Rough figures, taken from calculations and perturbed at random

We ran approximate HSE06 on the ($\mathrm{Re_{Mo}}$ + $\mathrm{O_{S}}$) complex in molybdenite (MoS$_{2}$) in P6$_{3}$/mmc, hexagonal (remark: the donor level of Re_Mo is probably too deep) and found that its pairing energy (($\mathrm{O_{S}}$-$\mathrm{Re_{Mo}}$)$^{+1}$ formed from $\mathrm{O_{S}}^{0}$ + $\mathrm{Re_{Mo}}^{+1}$, energy cost of separating the pair) is -0.56 eV.

We ran approximate HSE06 on the ($\mathrm{Ge_{Si}}$ + $\mathrm{Au_{Si}}$) complex in Si and found that its pairing energy (($\mathrm{Au_{Si}}$-$\mathrm{Ge_{Si}}$)$^{-1}$ formed from $\mathrm{Au_{Si}}^{-1}$ + $\mathrm{Ge_{Si}}^{0}$, energy cost of separating the pair) is 0.12 eV.

We ran approximate HSE06 on the ($\mathrm{Si_{La}}$ + $\mathrm{Hf_{La}}$) complex in hexagonal La$_{2}$O$_{3}$ in P-3m1, trigonal and found that its pairing energy (($\mathrm{Hf_{La}}$-$\mathrm{Si_{La}}$)$^{+2}$ formed from $\mathrm{Hf_{La}}^{+1}$ + $\mathrm{Si_{La}}^{+1}$, energy cost of separating the pair) is 0.35 eV.

We ran approximate HSE06 on the ($\mathrm{Y_{Zr}}$ + $\mathrm{Ti_{Hf}}$) complex in monoclinic ordered Hf$_{0.5}$Zr$_{0.5}$O$_{2}$ in Pc, monoclinic (ordered alloy phase) and found that its pairing energy (($\mathrm{Ti_{Hf}}$-$\mathrm{Y_{Zr}}$)$^{-1}$ formed from $\mathrm{Ti_{Hf}}^{0}$ + $\mathrm{Y_{Zr}}^{-1}$, energy cost of separating the pair) is 0.12 eV.

We ran approximate HSE06 on Be on B's site next to C on B's site in h-BN in P63/mmc and found that its pairing energy (Fermi energy at mid-gap, energy cost of separating the pair) is 1.2 eV.

When the ($\mathrm{H_{i}}$ + $\mathrm{V_{Si}}$) complex in zircon-type ZrSiO$_{4}$ is calculated with approximate HSE06 (remark: the host may rearrange around v_Si–H_i(0); v_Si(0) can rearrange into a lower defect; the host may rearrange around v_Si(0); v_Si can rearrange into a lower defect), the pairing energy (neutral defects, energy cost of separating the pair) is 6.07 eV.

We ran approximate HSE06 on the ($\mathrm{H_{i}}$ + $\mathrm{Al_{Si}}$) complex in α-quartz SiO$_{2}$ in P3$_{2}$21, trigonal (remark: Al_Si–H_i(-2) is lower with its parts further apart) and found that its pairing energy (Fermi energy at the conduction band edge, energy cost of separating the pair) is -1.31 eV.

We ran approximate HSE06 on N on Te's site next to P on Te's site in ZnTe in F-43m and found that its pairing energy (Fermi energy at mid-gap, energy cost of separating the pair) is -0.45 eV.

When the ($\mathrm{Sc_{Mg}}$ + $\mathrm{Ga_{Mg}}$) complex in MgO is calculated with approximate HSE06, the pairing energy (neutral defects, energy cost of separating the pair) is 1.67 eV.

We ran approximate HSE06 on the ($\mathrm{Li_{i}}$ + $\mathrm{Y_{Hf}}$) complex in monoclinic HfO$_{2}$ and found that its pairing energy (($\mathrm{Y_{Hf}}$-$\mathrm{Li_{i}}$)$^{0}$ formed from $\mathrm{Y_{Hf}}^{-1}$ + $\mathrm{Li_{i}}^{+1}$, energy cost of separating the pair) is -0.43 eV.

We ran approximate HSE06 on the ($\mathrm{H_{i}}$ + $\mathrm{Be_{Ga}}$) complex in GaSb and found that its pairing energy (neutral defects, energy cost of separating the pair) is 1.49 eV.

We ran approximate HSE06 on the ($\mathrm{Zn_{Al}}$ + $\mathrm{C_{O}}$) complex in corundum (Al$_{2}$O$_{3}$) (remark: C_O–Zn_Al(-2) is lower with its parts further apart) and found that its pairing energy (($\mathrm{C_{O}}$-$\mathrm{Zn_{Al}}$)$^{-2}$ formed from $\mathrm{C_{O}}^{-1}$ + $\mathrm{Zn_{Al}}^{-1}$, energy cost of separating the pair) is -0.73 eV.

We ran approximate HSE06 on the ($\mathrm{Al_{Ge}}$ + $\mathrm{Al_{Ge}}$) complex in argutite (GeO$_{2}$) and found that its pairing energy (neutral defects, energy cost of separating the pair) is 0.16 eV.

We ran approximate HSE06 on the ($\mathrm{Y_{Al}}$ + $\mathrm{Li_{Al}}$) complex in AlN and found that its pairing energy (Fermi energy at the conduction band edge, energy cost of separating the pair) is 0.04 eV.

When the ($\mathrm{H_{i}}$ + $\mathrm{V_{As}}$) complex in cubic BAs is calculated with approximate HSE06 (remark: v_As–H_i(0) can rearrange into a lower defect; v_As–H_i can rearrange into a lower defect; v_As(0) can rearrange into a lower defect), the pairing energy (($\mathrm{V_{As}}$-$\mathrm{H_{i}}$)$^{0}$ formed from $\mathrm{V_{As}}^{0}$ + $\mathrm{H_{i}}^{0}$, energy cost of separating the pair) is 3.95 eV.

When the ($\mathrm{V_{S}}$ + $\mathrm{Na_{Zn}}$) complex in zincblende ZnS is calculated with approximate HSE06, the pairing energy (Fermi energy at the conduction band edge, energy cost of separating the pair) is 0.51 eV.